Estimates for ideal, clean interfaces

crystal & method & remark & work of separation [J/m²] \\
\hline
body-centered tetragonal In(110) on a cubic FeNi3(110) substrate & ML-estimated r2SCAN+rVV10 & - & 2.75 \\
α-Al(100) on an orthorhombic Rb2PtS2(011) substrate & ML-estimated r2SCAN+rVV10 & this method failed a lab check: work of separation & 0.38 \\
hexagonal Hf(10-10) on a tetragonal TiH2(101) substrate & ML-estimated r2SCAN+rVV10 & - & 3.19 \\
trigonal Ti3O(0001) on a hexagonal MgB2(10-10) substrate & ML-estimated r2SCAN+rVV10 & - & 5.97 \\
hexagonal VB2(10-12) on a cubic Laves phase YNi2(111) substrate & ML-estimated r2SCAN+rVV10 & - & 3.96 \\
Pnma ZrGe(001) on P-6m2 WC(10-10) & ML-estimated r2SCAN+rVV10 & - & 2.84 \\
B2 TiTc(100) on a tetragonal SrGa4(103) substrate & ML-estimated r2SCAN+rVV10 & - & 3.21 \\
Pm-3m Ti3AlN(100) on Fm-3m Cu(111) & ML-estimated r2SCAN+rVV10 & - & 3.2 \\
Fm-3m ZrB12(111) on Pm-3m ThTe(111) & ML-estimated r2SCAN+rVV10 & - & 4.08 \\
trigonal TiTe2(0001) on a β-ZrMo2O8(20-1) substrate & ML-estimated r2SCAN+rVV10 & this method failed a lab check: work of separation & 0.23 \\
orthorhombic CrB(021) on a monoclinic TiS3(001) substrate & ML-estimated r2SCAN+rVV10 & this method failed a lab check: work of separation & 3.55 \\
4H SiC(11-20) on an orthorhombic InGaN2(010) [wurtzite (10-10)] substrate & ML-estimated r2SCAN+rVV10 & - & 2.72 \\
Fm-3m Rh(100) on P-3m1 CaZn2As2(10-11) & ML-estimated r2SCAN+rVV10 & this method failed a lab check: work of separation & 2.34 \\
orthorhombic AuSn4(010) on a fcc Pb(111) substrate & ML-estimated r2SCAN+rVV10 & - & 0.96 \\
cubic BaNbO3(100) on a rhombohedral KYS2(0001) substrate & ML-estimated r2SCAN+rVV10 & this method failed a lab check: work of separation & 0.49 \\
Pnma NiGe(001) on Immm K2PtS2(011) & ML-estimated r2SCAN+rVV10 & this method failed a lab check: work of separation & 0.7 \\
hexagonal TaB2(0001) on a trigonal CaCd2Sb2(0001) substrate & ML-estimated r2SCAN+rVV10 & this method failed a lab check: work of separation & 2.38 \\
tetragonal V3B2(100) on a L10 MnPt(101) substrate & ML-estimated r2SCAN+rVV10 & - & 4.23 \\
P42/mnm GeO2(100) on I-42d CuInSe2(101) & ML-estimated r2SCAN+rVV10 & - & 0.27 \\
cubic LaPb3(110) on a FeB-type ZrGe(001) substrate & ML-estimated r2SCAN+rVV10 & - & 1.57 \\
tetragonal Ta2Si(112) on a rocksaline MgMoN2(0001) substrate & ML-estimated r2SCAN+rVV10 & this method failed a lab check: work of separation & 3.16 \\
Fd-3m PrPt2(100) on Pm-3m LaMg(100) & ML-estimated r2SCAN+rVV10 & - & 3.03 \\
cubic TmMg(100) on a cubic VH2(111) substrate & ML-estimated r2SCAN+rVV10 & - & 2.41 \\
bcc V(110) on an orthorhombic NiSi(011) substrate & ML-estimated r2SCAN+rVV10 & - & 4.34 \\